TiZn2Cu4Au4 (Pm) by ML-r²SCAN -> bulk resistivity at room temperature 25 μΩ cm
Tl2TiF6 (C2/m) by ML-DD-r²SCANH -> predicted band-gap energy 6.4 eV
SrCa2CdS4 (Cmmm), Na on Ca's site by an ML model of the study of a defect (r²SCAN, against HSE06's band edges, with one trapped carrier's self-interaction removed) (remark: further charges may be stable) -> formation energy of the defect with the Fermi level at mid-gap, under growth conditions that favour it -0.3 eV
glassy indium tin aluminum oxide (Sn/(In+Sn+Al) = 0.37, Al/(In+Sn+Al) = 0.26) by ML-r²SCAN with HSE06's shift (remark: a learned potential made the glass; this method failed a lab check) -> predicted optical band gap (Tauc) 2.6 eV
LiY2VO6 (P-1) by ML-r²SCAN -> electronic dielectric constant 3.8
Ba2Ga2As3 (C2/m), (010) slab by ML-r²SCAN -> specific surface energy 0.5 J m⁻²
In0.6875Al0.3125As0.875P0.125–GaAs heterointerface on a (110) Ge substrate by ML-HSE06 with spin–orbit coupling (remark: this method failed a lab check) -> ΔEv (In0.6875Al0.3125As0.875P0.125 relative to GaAs) 0.1 eV
FeSi (Pnma), (201) surface by ML-r²SCAN -> work function φ 4.6 eV
Fd-3m MgAl2O4(110) on Pm-3m BaSnO3(100), fit 3 by ML-r²SCAN+rVV10 (remark: this method failed a lab check) -> interfacial work of separation 1.7 J m⁻²
YInTe3 (Cmc21), native tellurium interstitial, Δμ at the growth limit of lowest defect ΔHf by ML-r²SCAN+rVV10 with HSE06 band edges (remark: further charges may be stable) -> formation energy with the Fermi level at midgap 1.3 eV
CsCu3Ge4Si3S12 (P-43n) by ML-r²SCAN+rVV10 -> bulk modulus 45 GPa
NbAsO5 (P4/nmm) by ML-r²SCAN -> formation energy per atom -2.0 eV atom⁻¹
Bi2TeOCl2 (P3m1) by ML-r²SCAN+rVV10 -> hole effective mass mp* 1.2 m0
SrZnOS (P63mc), (0001) slab, from the bulk band edges by ML-r²SCAN -> VBM depth below vacuum 5.6 eV
Mn4FeB5 (Pnma) by ML-r²SCAN -> average linear thermal expansion coefficient at 300 K 8 ppm/°C
glassy tantalum gallium oxide (Ga/(Ta+Ga) = 0.33) by ML-HSE (remark: a learned potential made the glass) -> predicted gap with tail states 4.7 eV